Surrogate-model predictions

We ran ML-r2SCAN+rVV10 on Nb₃B₂(100) grown on PrHg(110) and found that its work of separation per unit area is 2.61 J/m². We ran ML-r2SCAN+rVV10 on Pb(001) in contact with X1 oxyorthosilicate-type La₂SiO₅(100) (remark: this method failed a lab check: a work of adhesion's change between two substrates) and found that its interface separation energy is 0.57 J/m². We ran ML-r2SCAN+rVV10 on KCl(110) grown on CuRhO₂(101̄4) and found that its work of separation per unit area is 0.48 J/m². We ran ML-r2SCAN+rVV10 on InN(101̄0) grown on NaN₃(011̄2) and found that its work of separation per unit area is 0.97 J/m². We ran ML-r2SCAN+rVV10 on LaPt₂(100) grown on Mg(0001) and found that its work of separation per unit area is 2.27 J/m². When GaSb(110) grown on tetragonal PbTiO₃(210) is calculated with ML-r2SCAN+rVV10, the work of separation per unit area is 0.8 J/m². When Ti₂O(011̄1) grown on Ag(110) is calculated with ML-r2SCAN+rVV10, the work of separation per unit area is 2.24 J/m². We ran ML-r2SCAN+rVV10 on C2/m Ni3Sn4(100) on R-3c AlF3(01-12) (remark: this method failed a lab check: work of separation) and found that its work of separation per unit area is 0.5 J/m².